Estimates, from a fitted model

strontium terbium niobium oxide (Sr₂TbNbO₆) is associated with an ML-estimated heat conductivity of 2.75 W/(m K). LaBRu is associated with an ML-estimated heat conductivity of 10.9 W/(m K). Zn0.2Co0.8S [P63mc] is associated with an ML-estimated heat conductivity of 1.05 W/(m K). cadmium zinc arsenide (CdZn₂As₂) [P3̄m1, #164] is associated with an ML-estimated heat conductivity of 1.49 W/(m K). barium indium selenide (BaIn₄Se₇) is associated with an ML-estimated heat conductivity of 0.79 W/(m K).